## La7Po8 (Fm-3m), (210) surface
ML-r2SCAN+rVV10 results
work function Φ: 3.13 eV

## Ca₄NiSn₈ (Pmm2)
ML-r²SCAN results
estimated energy gap: 0.00 eV

## Mn8Co13Sb8 (F-43m)
ML-HSE06 results
estimated energy gap: 0.00 eV

## Im-3m Ta(110) on Pm-3m LaPd3(100)
ML-r2SCAN+rVV10 results
remark: this method failed a lab check
ideal work of separation (W_sep): 4.63 J m⁻²

## interface of Al₀.₅₆₂₅Ga₀.₄₃₇₅P with In₀.₅Al₀.₅As on GaSb(001)
ML-HSE06 + SOC results
remark: this method failed a lab check
conduction band discontinuity ΔE_c (positive if higher in In₀.₅Al₀.₅As): 0.16 eV

## Hf2N2Te (P63/mmc)
ML-r²SCAN results
G-modulus: 71 GPa

## InCr₃VTe₈ (R3m)
ML-r²SCAN results
electrical resistivity at 300 K: 148 micro-ohm cm

## Y3Ni4As4 (Immm)
ML-r²SCAN results
estimated energy gap: 0.00 eV

## AlSb (F-43m), at 300 K
ML-r2SCAN+rVV10 results
isotopically pure lattice thermal conductivity: 61 W/(m·K)

## NiHf(BO₃)₂ (Pnn2)
ML-HSE06, on the structure from r2SCAN+U results
optical permittivity ε_opt: 3.46

## Ga₁₆Fe₇CoGe₈ (Cmc2₁)
ML-r²SCAN results
estimated energy gap: 0.00 eV

## RuGe(BS₃)₂ (R-3), (10-14) slab, from the bulk band edges
ML-HSE06 results
ionisation energy: 6.17 eV